Estimates for ideal, clean interfaces

| formula | theory | remark | result |
|---|---|---|---|
| orthorhombic Ta3S2(010)/CsCl-type thorium monotelluride (110) junction | ML-r2SCAN+rVV10 | - | work of separation per unit area 1.29 J/m2 |
| hexagonal titanium(0001)/marcasite-type copper diselenide (101) junction | ML-r2SCAN+rVV10 | - | work of separation per unit area 4.56 J/m2 |
| Im-3m Ir3Ge7(110) on F-43m LuNiSb(110) | ML-r2SCAN+rVV10 | this method failed a lab check: work of separation | work of separation per unit area 2.47 J/m2 |
| P4/mmm TiAl(101) on Fm-3m Ag(100) | ML-r2SCAN+rVV10 | - | work of separation per unit area 2.63 J/m2 |
| face-centered cubic silver(110)/tetragonal Ti4O5(100) junction | ML-r2SCAN+rVV10 | - | work of separation per unit area 1.52 J/m2 |
| calcium(111)/B-terminated CuAl2-structured dimolybdenum boride (001) | ML-r2SCAN+rVV10 | this method has passed no lab check, and failed one on pairs that react | interface separation energy 2.41 J/m2 |
| hexagonal rhenium(10-10)/orthorhombic RbO(011) junction | ML-r2SCAN+rVV10 | this method failed a lab check: work of separation | work of separation per unit area 0.65 J/m2 |
| tetragonal PdHg(101)/tetragonal magnesium fluoride (100) junction | ML-r2SCAN+rVV10 | this method failed a lab check: work of separation | work of separation per unit area 0.29 J/m2 |
| hexagonal boron nitride (0001)/orthorhombic indium monosulfide (101) junction | ML-r2SCAN+rVV10 | - | work of separation per unit area 0.26 J/m2 |
| Fm-3m Cu(111) on P63/mmc NiSb(10-10) | ML-r2SCAN+rVV10 | - | work of separation per unit area 1.79 J/m2 |
| Fm-3m ScSb(100) on P42/mnm SnO2(110) | ML-r2SCAN+rVV10 | this method failed a lab check: work of separation | work of separation per unit area 1.13 J/m2 |
| cubic ScPt(110)/trigonal Co2AlSi2(0001) junction | ML-r2SCAN+rVV10 | - | work of separation per unit area 3.24 J/m2 |
| TiAl(101) on YTaO4(010) (M′-fergusonite structure) | ML-r2SCAN+rVV10 | this method failed a lab check: a work of adhesion's change between two substrates | interface separation energy 1.43 J/m2 |
| P63mc PbI2(0001) on P21 Te2O5(001) | ML-r2SCAN+rVV10 | - | work of separation per unit area 0.17 J/m2 |
| R32 Ni3Se2(01-12) on I-42d AgGaSe2(103) | ML-r2SCAN+rVV10 | this method failed a lab check: work of separation | work of separation per unit area 0.91 J/m2 |
| stannite Cu2CdGeTe4(001)/tetragonal lanthanum copper oxysulfide (001) junction | ML-r2SCAN+rVV10 | - | work of separation per unit area 0.9 J/m2 |
| Fm-3m Co(111) on R-3m Bi2Te3(0001) | ML-r2SCAN+rVV10 | this method failed a lab check: work of separation | work of separation per unit area 1.29 J/m2 |
| CsCl-type NdCd(100)/tetragonal TiGa3(112) junction | ML-r2SCAN+rVV10 | - | work of separation per unit area 2.32 J/m2 |
| tetragonal copper dialuminide (211)/rhombohedral KSmS2(10-14) junction | ML-r2SCAN+rVV10 | this method failed a lab check: work of separation | work of separation per unit area 0.9 J/m2 |
| bcc molybdenum(110)/hexagonal lithium arsenide (0001) junction | ML-r2SCAN+rVV10 | this method failed a lab check: work of separation | work of separation per unit area 1.54 J/m2 |
| B2 TiTc(100)/hexagonal Sc5Ge3(10-10) junction | ML-r2SCAN+rVV10 | - | work of separation per unit area 4.12 J/m2 |
| L10 platinum manganese (001)/fcc palladium(111) junction | ML-r2SCAN+rVV10 | - | work of separation per unit area 4.48 J/m2 |
| orthorhombic SrNbO3(010)/orthorhombic platinum digermanide (010) junction | ML-r2SCAN+rVV10 | - | work of separation per unit area 1.66 J/m2 |
| hexagonal LiPd(10-10)/cubic lanthanum dihydride (111) junction | ML-r2SCAN+rVV10 | - | work of separation per unit area 2.46 J/m2 |
| cubic YZn(110)/fcc cobalt(110) junction | ML-r2SCAN+rVV10 | - | work of separation per unit area 3.66 J/m2 |
| tetragonal iron platinum (101)/indium monoselenide (0001) (P63/mmc) junction | ML-r2SCAN+rVV10 | this method failed a lab check: work of separation | work of separation per unit area 0.7 J/m2 |
| trigonal tantalum hemicarbide (0001)/monoclinic lanthanum tantalate (100) junction | ML-r2SCAN+rVV10 | this method failed a lab check: work of separation | work of separation per unit area 1.59 J/m2 |
| palladium(001)/N-terminated antiperovskite-structured Ti3AlN(111) | ML-r2SCAN+rVV10 | this method has passed no lab check, and failed one on pairs that react | interface separation energy 3.96 J/m2 |
| cubic hafnium dodecaboride (111)/hexagonal holmium(0001) junction | ML-r2SCAN+rVV10 | - | work of separation per unit area 4.78 J/m2 |
| hexagonal PtSb(10-10)/perovskite lanthanum lutetium oxide (100) junction | ML-r2SCAN+rVV10 | this method failed a lab check: work of separation | work of separation per unit area 0.75 J/m2 |
| CaFe2O4-type strontium indate (100)/cubic potassium hexachloroplatinate (111) junction | ML-r2SCAN+rVV10 | - | work of separation per unit area 0.76 J/m2 |
| P-62m Pd2Si(0001) on R-3 SbI3(0001) | ML-r2SCAN+rVV10 | this method failed a lab check: work of separation | work of separation per unit area 0.72 J/m2 |